Learned estimates of DFT results for possibly hypothetical materials (not first-principles results).

ML-r2SCAN meta-GGA predicts that PdGe$_{2}$O$_{6}$ (P4$_{2}$/mnm) has a bulk modulus B$_{0}$ of 248 GPa.

ML-r2SCAN with hybrid band edges predicts that the amorphous Mg$_{0.8}$Al$_{0.2}$O$_{1.1}$/gallium nitride interface (remark: a learned potential made the glass; this method failed a lab check) has an electron barrier height of 1.25 eV.